Please note that all values here are machine-learned estimates of the indicated method's results, not actual calculations or measurements. Some random noise has been added.

The predicted interface segregation energy (lowest-energy interface site minus semiconductor bulk site) for S occupying one Si site at the interface of silicon (110) with an overlayer of hafnium (remark: an idealized interface), using estimated DFT (r2SCAN), is -3.1 eV.
The minimum segregation energy (interface minus semiconductor interior, at the most favourable site) that estimated DFT (r2SCAN) assigns to a single Ru interstitial at the CaAl2 (relaxed from COD 1010450)/silicon (111) interface (remark: an idealized interface) is about -2.05 eV.
With estimated DFT (r2SCAN), the dopant segregation energy (positive if the dopant prefers the semiconductor interior to every interface site) for a single In atom replacing Ge at the buried interface of trinickel silicide-covered germanium (110) (remark: an idealized interface) is -1.2 eV.
Q: What is the estimated DFT (r2SCAN) best-site segregation energy (interface minus semiconductor interior) for the Nb2Se3/silicon (110) interface with a single Li interstitial (remark: an idealized interface)? A: -1.1 eV.
Method: estimated DFT (r2SCAN); property: segregation energy; structure: O at an interstitial site sitting between the platinum monogermanide film and the silicon (100) surface (remark: an idealized interface); value: -0.3 eV.
Turning to the N_Si substitutional defect where CaGe meets silicon (110) (remark: an idealized interface), the estimated DFT (r2SCAN) segregation energy (best interface site versus semiconductor bulk, negative values favour pile-up) amounts to about -2.8 eV.
Based on estimated DFT (r2SCAN), the segregation energy per dopant atom for a single Zn interstitial at the interface of silicon (100) with an overlayer of a-TiO2 (remark: an idealized interface; a learned potential made the glass) is estimated at about -1.5 eV.
At the estimated DFT (r2SCAN) level, the dopant segregation energy (positive if the dopant prefers the semiconductor interior to every interface site) for substitutional In at the junction of ZrGa and silicon (110) (remark: an idealized interface) is -1.44 eV.
For As occupying one Si site at the interface of a-Y2O3 on SiGe (100) (remark: an idealized interface; a learned potential made the glass), estimated DFT (r2SCAN) gives the dopant segregation energy as -0.9 eV.
As for an extra Ru atom between lattice sites sitting between the barium (bcc) film and the silicon (100) surface (remark: an idealized interface), the energy of segregation (dopant at the optimal interface site minus dopant in the semiconductor) with estimated DFT (r2SCAN) comes out at about -1.26 eV.
Evaluating the segregation energy (dopant energy at the best interface site minus that inside the semiconductor) for an interstitial Fe atom located at the silicon (111)/Pt2Ge (Fe2P type) boundary (remark: an idealized interface) with estimated DFT (r2SCAN) gives -1.48 eV.
For reference, the estimated DFT (r2SCAN) segregation energy (best interface site versus semiconductor bulk, negative values favour pile-up) for a single C atom replacing Si sitting between the NbIr (relaxed from COD 2310164) film and the silicon (100) surface (remark: an idealized interface) is -1.8 eV.
The short answer is that the estimated DFT (r2SCAN) segregation energy (final minus initial energy as the dopant leaves the semiconductor interior for the best interface site) for Mg substituting for Ge located at the germanium (100)/nickel monosilicide (MnP type) boundary (remark: an idealized interface) is -2.3 eV.
For a substitutional In atom sitting between the CuZn film and the germanium (100) surface (remark: an idealized interface), we find the estimated DFT (r2SCAN) interfacial dopant segregation energy to be about -0.6 eV.
In the estimated DFT (r2SCAN) description of the Mn interstitial in the interfacial region of Zr5Ge3/silicon (110) (remark: an idealized interface), the interface segregation energy (referenced to the dopant inside the semiconductor, negative if the best interface site attracts it) is -2.2 eV.
As for Pd at an interstitial site where a-AlO1.29N0.14 meets silicon (100) (remark: an idealized interface; a learned potential made the glass), the segregation energy (best interface site versus semiconductor bulk, negative values favour pile-up) with estimated DFT (r2SCAN) comes out at -0.7 eV.
Here the segregation energy (negative when the best interface site is more stable than a site inside the semiconductor) for Te on the Ge sublattice at the indium (body-centred tetragonal)/germanium (110) interface (remark: an idealized interface) is given by estimated DFT (r2SCAN) as -2.25 eV.
As for a single Au interstitial at an interface site in the pentaniobium trisilicide/germanium (111) stack (remark: an idealized interface), the interfacial dopant segregation energy with estimated DFT (r2SCAN) comes out at about -2.6 eV.
